Surrogate-model predictions

Na(110) on BeAl2O4(101) (olivine structure) | ML-estimated r2SCAN+rVV10 (remark: this method failed a lab check: a work of adhesion's change between two substrates) | W_sep: 0.92 J/m2
cubic LaRu2 (100) on tetragonal ZrAl3 (001) | ML-estimated r2SCAN+rVV10 | W_sep: 4.03 J/m2